Estimated by a model fitted to DFT

According to ML-estimated r2SCAN+rVV10, PdHg(101) (P4/mmm) with a Pb(100) (Fm-3m) overlayer has a work of separation of 1.51 J/m².